These calculated values have been blurred a little, so none is exact

Within approximate HSE06, a B-for-Ga substitution complexed with a Ca-for-Ga substitution in gallium nitride (GaN) is found to have an E_CBM - E(+1/0) of 3.32 eV.